Estimates, from a fitted model

Each compound, then its ML-estimated workfunction [eV]
La0.5Ca0.5B6 = 2.79
LiBi(PSe3)2 = 5.15
HfTi1.84Mn0.16O = 3.90
Er2Eu3Al2 = 2.76
AlGaSe2 = 5.32
Sc0.3Sr0.7B6 = 2.86
Ba2YCoSe5 = 4.14
Cd0.74Co0.26O2 = 5.67
La0.73Sr0.27B6 = 2.51
K4Eu3Se14 = 3.98
LiNi2P = 4.05
NiTe6 = 4.89
orthorhombic Ba4Mn3O10 (No. 64) = 3.94
Na2Mg2Te3 = 4.34
ZrB6 = 5.22
monoclinic Hf2AgH4N3O2 (No. 14) = 4.48